{"compound": "strontium zinc copper silicide (SrZn2Cu4Si4)", "space_group": "Immm, #71", "method": "ML-r2SCAN", "⟨ε2^inter⟩ (800–2500 nm)": 26.7}
{"compound": "lanthanum vanadium aluminum oxide (La2VAlO)", "space_group": "I4mm, #107", "method": "ML-r2SCAN", "⟨ε2^inter⟩ (800–2500 nm)": 31.2}
{"compound": "Y-Ag-Pt-Au compound Y6Ag9Pt5Au4", "space_group": "Fmm2, #42", "method": "ML-r2SCAN", "⟨ε2^inter⟩ (800–2500 nm)": 39.8}
{"compound": "magnesium titanium indium hydride (Mg3Ti12InH12)", "space_group": "Pm-3n, #223", "method": "ML-r2SCAN", "⟨ε2^inter⟩ (800–2500 nm)": 34.8}
{"compound": "YCo4Ga", "space_group": "P-6m2", "method": "ML-r2SCAN", "⟨ε2^inter⟩ (800–2500 nm)": 45.2}
{"compound": "magnesium ruthenium rhodium germanide (MgRuRhGe)", "space_group": "F-43m, #216", "method": "ML-r2SCAN", "⟨ε2^inter⟩ (800–2500 nm)": 9.9}
{"compound": "La4Gd6YInCu5", "space_group": "Cmmm", "method": "ML-r2SCAN", "⟨ε2^inter⟩ (800–2500 nm)": 38.3}
{"compound": "scandium platinum aluminum silicide (ScPtAlSi)", "space_group": "C2/m, #12", "method": "ML-r2SCAN", "⟨ε2^inter⟩ (800–2500 nm)": 24.3}